| Compound | Symmetry | System | Theory | Remark | Ionization energy [eV] |
|---|---|---|---|---|---|
| Al<sub>2</sub>CdP<sub>4</sub>Si | No. 121 | (102) facet | ML-r2SCAN | - | 5.8 |
| Cl<sub>6</sub>F<sub>3</sub>Ho<sub>2</sub>Rb<sub>3</sub> | No. 164 | (0001) facet | ML-r2SCAN | 4f levels left out | 7.2 |
| Ag<sub>5</sub>BaI<sub>7</sub> | No. 63 | (130) facet | ML-r²SCAN+rVV10 | - | 5.7 |
| Ac<sub>4</sub>SSe<sub>5</sub> | No. 12 | (31-2) facet | ML-r²SCAN+rVV10 | - | 5.1 |
| CsCu<sub>2</sub>O<sub>4</sub> | No. 13 | (10-1) facet | ML-r2SCAN | - | 4.9 |
| TeS | P3121 | (10-10) surface | ML-r²SCAN+rVV10 | - | 5.2 |
| O<sub>19</sub>P<sub>6</sub>Sr<sub>4</sub> | No. 2 | (01-1) facet | ML-r2SCAN | - | 7.2 |
| NaO<sub>8</sub>Ta<sub>3</sub> | No. 14 | (111) facet | ML-r2SCAN | - | 7.5 |